Estimates, from a fitted model

# ML-estimated band gap [electron-volts]; ML-estimated point of fusion [K]; ML-estimated Debye characteristic temperature [K]; ML-estimated bulk modulus B [GPa]
Rb4SiS4 | 3.5, 1004, 174, 18.7
Tl0.25Na0.75LuSe2 | 2.4, 1584, 209, 44.0
Cu0.75Ag0.196Tl0.004InTe2 | 0.9, 1002, 186, 40.4
Sc4SnS7 | 1.6, 1601, 355, 67
Sr2GeSe2O2 | 2.9, 1432, 262, 52
CaCoS2O6 | 3.9, 1039, 390, 49.4
CsSn2I5 (I4/mcm) | 2.4, 641, 107, 11.7
Sb17V5Pb5O43 | 2.3, 1136, 260, 38.6